Approximate values: calculated results with some random noise added.

According to approximate r²SCAN, the migration barrier ΔEm in all three dimensions (upper limit) for sulfur diffusing interstitially in monoclinic zirconium dioxide (P21/c, monoclinic, q = +2) equals 2.6 eV.
The approximate HSE result for the binding energy Eb (Se_{S}^0 + V_{S}^- ⇌ (Se_{S}–V_{S})^-, isolated defects minus complex) of the vacancy–selenium complex (V_{S}–Se_{S}) in 2H-molybdenum disulphide (P63/mmc) (remark: Se_S–v_S(-1) has its parts in two layers) is about 0.1 eV.
With exchange and correlation described by approximate r²SCAN, the grain-boundary segregation free energy ΔG_seg for Cr in Al at 850 K is about 0.1 eV.
For a system consisting of a Ni(111) contact to monolayer WSSe (Se side down), the approximate r2SCAN+rVV10 unrelaxed separation energy per unit area is about 0.61 J m-2.
Note that the approximate HSE06 + spin-orbit coupling conduction band offset Ec(GaAs0.625P0.375) − Ec(AlP0.5625Sb0.4375) for the interface of AlP1−xSbx (x = 0.4375) with GaAs1−xPx (x = 0.375) on a (001) GaAs substrate is about 0.2 eV.
Entry for Sn_Ge or Sn_Si at the Si0.5Ge0.5/Si(001) interface (sheet concentration of 0.84×10¹⁴ atoms/cm²) (remark: the alloy is an ordered stand-in): approximate r²SCAN shift in band alignment of Si0.5Ge0.5 with respect to silicon = about 0.0 eV.
